Estimated by a model fitted to DFT

Cr3Si(110) (Pm-3n) grown on Si3Ge(112) (P-4m2) [diamond structure (110)] by ML-r2SCAN+rVV10 (remark: this method failed a lab check: work of separation) => work of separation 4.6 J/m²
TaN(11-20) (P-6m2) grown on GeTe(100) (Fm-3m) by ML-r2SCAN+rVV10 (remark: this method failed a lab check: work of separation) => work of separation 2.18 J/m²
Ir3Si(110) (I4/mcm) grown on SrN2O6(100) (Pa-3) by ML-r2SCAN+rVV10 (remark: this method failed a lab check: work of separation) => work of separation 0.95 J/m²
TiSi2(111) (Fddd) grown on LaSb(100) (Fm-3m) by ML-r2SCAN+rVV10 => work of separation 1.37 J/m²
Ag3Sn(001) (Pmmn) grown on TiO(001) (C2/m) by ML-r2SCAN+rVV10 => work of separation 1.95 J/m²
Pnma NiSi(001) on Cmcm TaB(010) by ML-r2SCAN+rVV10 => work of separation 4.51 J/m²
Ti2AlN(0001) (P63/mmc) grown on Nb2C(100) (Pnma) by ML-r2SCAN+rVV10 => work of separation 3.62 J/m²
KErTe2(10-11) (R-3m) grown on KN3(112) (I4/mcm) by ML-r2SCAN+rVV10 => work of separation 0.29 J/m²
TiAl(001) (P4/mmm) grown on Sr4As2O(001) (I4/mmm) by ML-r2SCAN+rVV10 (remark: this method failed a lab check: work of separation) => work of separation 1.24 J/m²
Al(001) deposited on HfO2(110) (polar orthorhombic hafnia structure) by ML-r2SCAN+rVV10 (remark: this method failed a lab check: a work of adhesion's change between two substrates) => work of separation 1.58 J/m²
Y5Ge3(0001) (P63/mcm) grown on CuI(111)A (F-43m) by ML-r2SCAN+rVV10 (remark: this method failed a lab check: work of separation) => work of separation 1.83 J/m²
Zr5Al3C(10-10) (P63/mcm) grown on Tb(10-11) (P63/mmc) by ML-r2SCAN+rVV10 => work of separation 2.49 J/m²
I4/mmm NbPd3(112) on Pm-3m YbHg(110) by ML-r2SCAN+rVV10 => work of separation 2.88 J/m²
V3Sb(111) (Pm-3n) grown on PdTe2(0001) (P-3m1) by ML-r2SCAN+rVV10 => work of separation 2.94 J/m²
Ac2O3(0001) (P-3m1) grown on Ge(111) (Fd-3m) by ML-r2SCAN+rVV10 => work of separation 1.15 J/m²
Nb3Te4(10-10) (P63/m) grown on Ir3Ge7(110) (Im-3m) by ML-r2SCAN+rVV10 => work of separation 1.52 J/m²
TaN(11-20) (P-6m2) grown on RbErO2(0001) (R-3m) by ML-r2SCAN+rVV10 (remark: this method failed a lab check: work of separation) => work of separation 0.41 J/m²
Ni(111) on WB(110) (α-MoB structure) by ML-r2SCAN+rVV10 (remark: this method has passed no lab check, and failed one on pairs that react) => work of separation 4.32 J/m²
Pt(100) (Fm-3m) grown on MnF2(101) (P42/mnm) by ML-r2SCAN+rVV10 (remark: this method failed a lab check: work of separation) => work of separation 0.71 J/m²
Be(0001) (P63/mmc) grown on Lu(10-11) (P63/mmc) by ML-r2SCAN+rVV10 => work of separation 3.18 J/m²
Fm-3m Al(100) on P63/mmc C(0001) by ML-r2SCAN+rVV10 => work of separation 0.29 J/m²
I4/mcm CuAl2(101) on Fm-3m HfC(100) by ML-r2SCAN+rVV10 => work of separation 2.44 J/m²
Os(0001) deposited on Ru-terminated RuSi(111) (caesium chloride type) by ML-r2SCAN+rVV10 (remark: this method has passed no lab check, and failed one on pairs that react) => work of separation 4.3 J/m²
CdCN2(01-12) (R-3m) grown on Ag4SiO4(111) (P42/n) by ML-r2SCAN+rVV10 => work of separation 0.85 J/m²
MoO2(10-1) (P21/c) grown on SiS2(100) (Ibam) by ML-r2SCAN+rVV10 (remark: this method failed a lab check: work of separation) => work of separation 0.19 J/m²
Ni3S2(10-11) (R32) grown on YSi(010) (Cmcm) by ML-r2SCAN+rVV10 => work of separation 2.11 J/m²
ZnGeN2(010) (Pna21) grown on Ga2O3(01-12) (R-3c) by ML-r2SCAN+rVV10 => work of separation 3.06 J/m²
CaSnO3(010) (Pnma) grown on KCl(100) (Fm-3m) by ML-r2SCAN+rVV10 => work of separation 0.44 J/m²
Ca(111) on TiSi2(111) (C49 structure) by ML-r2SCAN+rVV10 (remark: this method has passed no lab check, and failed one on pairs that react) => work of separation 2.25 J/m²
ZrSiS(001) (P4/nmm) grown on Ta2B(001) (I4/mcm) by ML-r2SCAN+rVV10 => work of separation 3.01 J/m²
TaNi2(110) (I4/mmm) grown on TaB(010) (Cmcm) by ML-r2SCAN+rVV10 => work of separation 5.55 J/m²
HoHg(110) (Pm-3m) grown on TiH2(112) (I4/mmm) by ML-r2SCAN+rVV10 => work of separation 2.08 J/m²